Q: What does ML-r²SCAN+rVV10 on a learned potential's paths give for interstitial cadmium (Cd_i) diffusion in cadmium telluride in Pnma (ion charge: 2, path: the easiest)?
A: The migration barrier is 0.33 eV.

Q: What does ML-r²SCAN give for the (101) surface of Li4SrO in P4/nmm?
A: The adsorption energy of F by r2SCAN is -3.16 eV.

Q: What does ML-r²SCAN give for one molybdenum and one tungsten atom with their lattice sites swapped in W2Mo5 in R-3m (charge: 0)?
A: The energy to exchange two nearby atoms is -0.07 eV.

Q: What does ML-r²SCAN+rVV10 give for Ba(110) on a NiGe(111) substrate (remark: this method failed a lab check)?
A: The work of separation is 2.02 J/m².

Task: estimate the ML-r²SCAN result for KSr2Hg2V3O12 in I41/acd (temperature: 300).
Answer: mean lattice thermal conductivity with one isotope of each element at 300 K by the Boltzmann equation in r2SCAN 1.15 W/(m K)

Q: What does ML-r²SCAN give for Ca8Mg2Zn in C2/m?
A: The predicted band gap is 0.00 eV.

Q: What does ML-r²SCAN+rVV10 give for single-layer GaS/Sn(100)?
A: The unrelaxed work of separation is 0.30 J/m².

Task: estimate the ML-r²SCAN result for amorphous Ba37Hf36Al27 oxide (remark: a learned potential made the glass).
Answer: static dielectric constant 13.5

Q: What does ML-r²SCAN and PBEsol+U give for HoCu7O12 in Im-3?
A: The electronic permittivity is 28.0.

Q: What does ML-r²SCAN+rVV10 give for HfBi4 in P4/mcc?
A: The formation energy is -0.06 eV per atom.

Task: estimate the ML-r²SCAN result for In4Si2PdPt8 in Pnn2.
Answer: plasma frequency 3.74 eV

Q: What does ML-r²SCAN with HSE06 band edges give for antisite hydrogen on the silicon sublattice in hydrogen silsesquioxane in P321 (remark: further charges may be stable)?
A: The transition level above valence band (0/-1) is 3.41 eV.

Q: What does ML-r²SCAN+rVV10 with HSE06 band edges give for Pnnm OsSb2(110) on Pbcn AlTaO4(010)?
A: The valence offset (film less substrate) is 2.52 eV.

Q: What does ML-r²SCAN and r²SCAN+rVV10 give for Rb2SiS3 in C2/m?
A: The electronic permittivity is 3.31.

Task: estimate the ML-r²SCAN result for Hf2WIn in P4/mmm.
Answer: predicted band gap 0.00 eV

Task: estimate the ML-HSE06 result for the Al2AsSb(110) surface in P-4m2 (from the bulk band edges).
Answer: ionization potential 5.23 eV

Task: estimate the ML-r²SCAN result for non-crystalline B12Cu46Fe42 (remark: a learned potential made the glass).
Answer: formation energy 0.14 eV/atom

Q: What does an ML model of a dielectric-dependent hybrid + SOC give for the interface of β-AlxIn1−xGaO3 (x = 0.75) with β-(AlxGa1−x)2O3 (x = 0.75), coherently strained to (001)-oriented β-Ga2O3 (remark: this method failed a lab check)?
A: The hole barrier from the first layer into the second is 0.25 eV.

Task: estimate the ML-r²SCAN+D3 result for glassy Ge5Se22Te73 (remark: a learned potential made the glass).
Answer: predicted gap without tail states 0.93 eV

Task: estimate the ML-r²SCAN result for La2Cu2Al in P4/mbm.
Answer: plasma energy in r2SCAN 3.53 eV

Q: What does ML-r²SCAN give for HgYSb3Si3O13 in P41 (temperature: 300)?
A: The mean lattice thermal conductivity with one isotope of each element at 300 K by the Boltzmann equation in r2SCAN is 1.09 W/(m K).

Q: What does ML-r²SCAN give for the GdSi/Ge(111) interface?
A: The interface energy is -0.09 J/m².

Q: What does ML-r²SCANh give for Ba4Sr11Ti12Sn3O45 in I4mm?
A: The electronic permittivity is 4.80.

Q: What does ML-RPBE give for the Y3Rh2(001) surface in I4/mcm?
A: The adsorption energy of OH by RPBE is -2.07 eV.

Task: estimate the ML-PBEsol result for Y5Pd4Se in Immm.
Answer: predicted band gap 0.00 eV

Q: What does ML-r²SCAN give for Rh2Se3Cu in P4/mmm?
A: The predicted band gap is 0.00 eV.

Q: What does ML-r²SCAN+rVV10 give for a cubic KCl(100)/cubic TiC(100) junction (remark: this method failed a lab check)?
A: The work of separation is 0.34 J/m².

Q: What does ML-HSE06 give for uranium oxytetrafluoride in R3m?
A: The electronic permittivity is 2.42.

Q: What does ML-HSE06 give for CsBBr4 in Cmcm?
A: The electronic permittivity is 2.81.

Q: What does ML-r²SCAN+rVV10 with HSE06 band edges give for trigonal La2O2Se(01-11) on tetragonal AgAlSe2(110)?
A: The valence offset (film less substrate) is -0.10 eV.

Q: What does ML-r²SCAN and HSE06 give for BaCu2Po2O7 in P-1?
A: The static dielectric constant is 14.3.

Task: estimate the ML-r²SCAN with HSE06 band edges result for the Hf5Sn3/α-Ga2O3(0001) interface (remark: this method failed a lab check).
Answer: electron barrier 0.09 eV